Estimated by a model fitted to DFT

| compound | method | remark | ideal work of separation [J m-2] |
|---|---|---|---|
| tetragonal MnGa(001)/hexagonal ScB2(0001) junction | ML-r²SCAN+rVV10 | - | 5.5 |
| Im-3m Nb(110) on Cmmm Ta5B6(010) | ML-r²SCAN+rVV10 | - | 5.89 |
| fcc Al(100)/cubic LuPd(100) junction | ML-r²SCAN+rVV10 | - | 2.99 |
| Pm-3m SrTl(110) on Pbcn V2C(010) | ML-r²SCAN+rVV10 | - | 2.4 |
| hexagonal MgB2(10-10)/tetragonal CuGaS2(110) junction | ML-r²SCAN+rVV10 | this method failed a lab check: work of separation | 1.91 |
| Chevrel-phase Mo3Te4(10-11)/antiperovskite Sr3BiN(110) junction | ML-r²SCAN+rVV10 | this method failed a lab check: work of separation | 0.9 |
| δ-NbN(100)/rhombohedral Sb(0001) junction | ML-r²SCAN+rVV10 | - | 0.8 |
| cuprite Cu2O(110)/cubic Mg2Sn(111) junction | ML-r²SCAN+rVV10 | - | 1.92 |
| orthorhombic Sr2Nb2O7(010)/cubic InSb(110) junction | ML-r²SCAN+rVV10 | - | 0.26 |
| Al(001) on LiTaO3(10−10) (lithium niobate structure) | ML-r²SCAN+rVV10 | this method failed a lab check: a work of adhesion's change between two substrates | 1.09 |
| rock-salt LiI(110)/hexagonal Ba4Ta2O9(0001) junction | ML-r²SCAN+rVV10 | - | 0.28 |
| Fm-3m ScS(100) on I41/a SrWO4(112) | ML-r²SCAN+rVV10 | this method failed a lab check: work of separation | 0.82 |
| P6/mmm TiB2(0001) on Fd-3m ZrW2(111) | ML-r²SCAN+rVV10 | - | 7.64 |
| Sn(100) deposited on LiYF4(101) (scheelite type) | ML-r²SCAN+rVV10 | this method failed a lab check: a work of adhesion's change between two substrates | 0.28 |
| hexagonal AuSn(10-10)/β-Mo2N(001) junction | ML-r²SCAN+rVV10 | - | 2.29 |
| cubic CdSe(111)A/rhombohedral Sb2Te2Se(0001) junction | ML-r²SCAN+rVV10 | - | 0.27 |
| tetragonal PbClF(001)/hexagonal InGaO3(11-20) junction | ML-r²SCAN+rVV10 | - | 0.88 |
| I4/m Hf5Te4(110) on Pnna BiTaO4(010) | ML-r²SCAN+rVV10 | this method failed a lab check: work of separation | 0.66 |
| bcc Li(110)/TiO2(100) [P42/mnm] junction | ML-r²SCAN+rVV10 | this method failed a lab check: work of separation | 2.07 |
| anti-ThCr2Si2-type Gd2BiO2(103)/tetragonal NbAs(103) junction | ML-r²SCAN+rVV10 | - | 1.22 |
| tetragonal CoSn2(100)/hexagonal Mg(0001) junction | ML-r²SCAN+rVV10 | - | 1.52 |
| α2-Ti3Al(20-21)/hexagonal Nb2AlC(0001) junction | ML-r²SCAN+rVV10 | - | 4.8 |
| P6/mmm LaGa2(0001) on Fm-3m PbSe(111) | ML-r²SCAN+rVV10 | this method failed a lab check: work of separation | 1.94 |
| Fm-3m LaTe(100) on I4/mcm V5Si3(100) | ML-r²SCAN+rVV10 | - | 2.36 |